crystal  space group  functional  result
MgZr2Ni3Sn3  C2  ML-r²SCAN  hole effective mass 1.10 m_0
Sr2ZnSbAs  P21/m  ML-r²SCAN+rVV10  hole effective mass 0.227 m_0
CaZnCu2Si4O12  C2/c  ML-r²SCAN  hole effective mass 12.5 m_0
LiSnPS  Pnma  ML-r²SCAN  hole effective mass 0.76 m_0
Na4Ag2SbN  Amm2  ML-r²SCAN  hole effective mass 0.63 m_0
SrRb2V4O12  P4/nbm  ML-r²SCAN  hole effective mass 6.6 m_0
ZrTa2TiCo2O12  Cmm2  ML-r²SCAN+U  hole effective mass 3.04 m_0
V17W3O34  P1  ML-r²SCAN+U  hole effective mass 9.1 m_0
K2Ca(SeO4)2  C2/c  ML-r²SCAN  hole effective mass 10.0 m_0
ZnY2GeN4  Pmn21  an ML model of a calculation of effective masses (r²SCAN on HSE06's structure, without spin-orbit coupling)  average hole effective mass 1.52 m_0
Na6NiF8  Fm-3m  ML-r²SCAN  hole effective mass 28.2 m_0
SrTaSi2O7  Cmcm  ML-r²SCAN  hole effective mass 14.5 m_0
La2CeNiO6  P4/mmm  ML-r²SCAN+U  hole effective mass 1.01 m_0
RaAlFCl2  Cm  ML-r²SCAN+rVV10  hole effective mass 0.91 m_0
KNaBr2  R-3m  ML-r²SCAN+rVV10  hole effective mass 2.69 m_0
BeZn2Ga2SiN8  I-42m  ML-r²SCAN  hole effective mass 1.28 m_0
Na2MgBr4  Pbam  ML-r²SCAN+rVV10  hole effective mass 2.20 m_0
Ba3Mn2Ge4O14  C2  ML-r²SCAN+U  hole effective mass 8.4 m_0
GdMo2F11  Ibam  ML-r²SCAN+U  hole effective mass 11.6 m_0
LiS2  Cc  ML-r²SCAN  hole effective mass 2.22 m_0
K4Zr2Br7Cl4F  P-1  ML-r²SCAN+rVV10  hole effective mass 4.2 m_0
Ba2CrO4Cl  Pbcm  ML-r²SCAN+U  hole effective mass 18.6 m_0
BAsO3  P-1  ML-r²SCAN+rVV10  hole effective mass 2.28 m_0
AlP5O15  C2  ML-r²SCAN+U+rVV10  hole effective mass 11.0 m_0
FrCd2BrCl2  P21/m  ML-r²SCAN+rVV10  hole effective mass 1.82 m_0
Na6CeO5  Cmcm  ML-r²SCAN  hole effective mass 5.7 m_0
Cs2PbMnBr6  P-3m1  ML-r²SCAN+U+rVV10  hole effective mass 1.55 m_0
LuAlO2F2  C2/c  ML-r²SCAN  hole effective mass 2.57 m_0
C6H12Ta2O7Sb2  P-1  ML-r²SCAN+rVV10  hole effective mass 5.2 m_0
Ti2At3N3S  P21/c  ML-r²SCAN+rVV10  hole effective mass 0.50 m_0
Cs4TaAlTe4SeS  P21  ML-r²SCAN+rVV10  hole effective mass 2.64 m_0
SrCaSbF  R-3m  ML-HSE06 with spin-orbit coupling where it matters, averaged at 300 K, over all directions  ⟨mh*⟩ (HSE06) 0.81 m_0